Surrogate-model predictions

- Fm3̄m TiC(100) grown on Cmcm ZrGe₂(010): estimated r²SCAN+rVV10 work of separation 2.3 J/m²
- Pm3̄m TmAu(110) grown on R3̄c Al₂O₃(011̄2): estimated r²SCAN+rVV10 (remark: this method failed a lab check: work of separation) work of separation 1.9 J/m²
- NiAl(110)–Ti-ended CaTiO₃(010) (orthorhombic perovskite type) interface: estimated r²SCAN+rVV10 (remark: this method failed a lab check: a work of adhesion's change between two substrates) work of separation 1.11 J/m²
- P3̄m1 HfTe₂(0001) grown on R3̄m Ge₄As₂Te₇(0001): estimated r²SCAN+rVV10 (remark: this method failed a lab check: work of separation) work of separation 0.32 J/m²
- R3̄m BaSiF₆(112̄0) grown on P2₁/m HfS₃(001): estimated r²SCAN+rVV10 work of separation 0.22 J/m²
- Ce(111)–W-ended W₂B(001) (CuAl2 type) interface: estimated r²SCAN+rVV10 (remark: this method has passed no lab check, and failed one on pairs that react) work of separation 3.93 J/m²
- I4/mmm Ba₂ZnN₂(001) grown on Fm3̄m PbS(110): estimated r²SCAN+rVV10 work of separation 0.85 J/m²
- Sb(0001)–TaC(001) (rock salt type) interface: estimated r²SCAN+rVV10 (remark: this method has passed no lab check, and failed one on pairs that react) work of separation 0.75 J/m²